Approximate values: calculated results with some random noise added.

For the three-dimensional migration energy of diffusion of interstitial La in 3C-silicon carbide (F-43m, q = +3), approximate hybrid DFT (HSE06) yields about 3.09 eV.
The approximate DFT (r2SCAN) result for the three-dimensional migration energy of diffusion of interstitial He in diamond-cubic carbon (Fd-3m, q = 0) is 2.54 eV.
We consider diffusion of interstitial Al in zinc blende indium phosphide (F-43m, q = +3), for which the approximate hybrid DFT (HSE06) three-dimensional migration energy is 1.7 eV.
[approximate DFT (r2SCAN)] The migration barrier height along [0 0 1] for diffusion of interstitial Ga in α-quartz germanium dioxide (P3_121, q = +1) (remark: The lowest form's or the saddle's largest moves, in the smaller cell and then in HSE06, add up to over 0.8 Å, so HSE06's value is less sure) is 1.3 eV.
For the three-dimensional migration energy of diffusion of interstitial B in zinc blende ZnS (F-43m, q = +3), approximate DFT (r2SCAN) yields about 0.8 eV.
The table lists the approximate hybrid DFT (HSE06) migration barrier height along [0 0 1] for Ta migration by the vacancy mechanism in HfO2 (Pca21, polar orthorhombic, on Hf's site, paired with a vacancy of Hf, charge -3) as about 2.93 eV.
The approximate hybrid DFT (HSE06) value of the migration barrier height along [0 1 0] for F migration by the interstitial mechanism in Al2O3 (C2/m, θ-phase, charge -1) is 0.83 eV.
For migration of the B_{C}–V_{C} pair in 4H-silicon carbide (P6_3mc, q = +1), the migration energy for two-dimensional diffusion in the (0 0 1) plane expected from approximate DFT (r2SCAN) is about 5.52 eV.
The migration barrier height along [1 2 -1] for diffusion of interstitial Co in rhombohedral lanthanum aluminate (R-3c, q = +1) (remark: At the highest saddle the closed shell isn't the lowest electronic state; If the spin changes on the way, to 2 unpaired electrons, the barrier in r2SCAN could be as low as 1.99 eV; If the spin changes on the way, to 2 unpaired electrons, the barrier in HSE06 could be as low as 1.74 eV), according to approximate hybrid DFT (HSE06), is about 3.01 eV.
The approximate hybrid DFT (HSE06) number for the three-dimensional migration energy of diffusion of interstitial Cu in zinc blende gallium arsenide (F-43m, q = +1) is 0.4 eV.
If you need the migration energy for two-dimensional diffusion in the (0 0 1) plane for Ca migration by the interstitial mechanism in SiC (P63mc, 4H, charge +2), approximate hybrid DFT (HSE06) gives 3.06 eV.
For migration of the Sb_{Si}–V_{Si} pair in 3C-silicon carbide (F-43m, q = +1, unpaired electrons: 2), approximate DFT (r2SCAN) gives the three-dimensional migration energy as about 6.00 eV.
